- R-3m Bi2Te3(0001)/P6_3/mmc CuAlO2(11-20) junction: ML-r2SCAN+rVV10 with HSE06 band edges conduction offset (film less substrate) -3.0 eV
- Ce3Pt2Rh2 [F-43m]: ML-r2SCAN reflectance (633 nm) 55 %